Estimates, from a fitted model

Columns: ML-estimated E_g [eV]; ML-estimated Debye temperature [K]; ML-estimated melting temperature [K]; ML-estimated high-frequency dielectric constant
Cl12 Cs7 I3 Pb1, 2.73 112 679 2.91
Cs3 Nb2 P1 Se11, 1.49 142 960 5.7
Bi13O17Cl3, 2.78 197 1161 5.2
O9 Sc2 Sm4, 5.08 449 2431 4.09
Ag1 Ba1 La1 Te3, 1.66 169 1433 7.7
Sb1 Se3 Tl1, 1.07 143 714 10.9
HfTl0.8K0.2S2, 1.51 185 1554 7.2
orthorhombic Zn2NF0.27Br0.73 [Pna2_1, orthorhombic], 3.08 306 1322 4.13
Cl2 Ge2 Mn1 N1 Se3, 2.54 181 740 4.98
Nb1 S4 Sc1, 1.37 307 1529 9.2
hexagonal Al1 Ga1 Se3 [P6_1, hexagonal], 2.71 251 1242 5.9
AlGaAg2Se4, 2.20 205 1165 6.3
TmVO3.68S0.32, 2.15 415 1780 4.40
rhombohedral In1 K1 O2 [R-3m, rhombohedral], 3.86 415 1872 3.53
Mg0.06Ga1.94O3, 5.07 561 1943 3.53
Sr(CaN)2, 2.37 381 1559 5.3
Br6 Cd2 Zn1, 4.36 142 711 3.56
C3 I1 Te3, 1.46 133 610 6.8
Sr2.3Ba0.7TeO6, 4.13 388 2202 3.46
TiH7C6Cl4N, 2.62 222 481 3.06
Ba0.98Sr0.02Na2SnS4, 3.20 235 1266 4.35
LiCr0.8La0.2S2, 1.35 396 1426 7.5
tetragonal CaMn2P1.98As0.02 [I4/mmm, tetragonal], 0.88 364 1655 10.8
Ca3 Ga2 P4, 1.64 369 1555 8.7
Cr1 O10 Sr3 Ti2, 2.20 487 1839 5.2
Cl1 Li3 O4 W1, 5.19 329 1090 2.84
Cu2MnGeS0.8Se3.2, 1.73 243 1049 8.5
NaIn0.94Ga0.06GeS4, 3.01 217 999 4.57
Al0.51In0.49P, 2.31 385 1578 8.2
diphosphorus trisulfide, 3.11 226 576 5.7
Ge1 Nd1 Rb1 S4, 3.21 213 1290 4.84
KBaCuF6, 3.05 271 968 2.27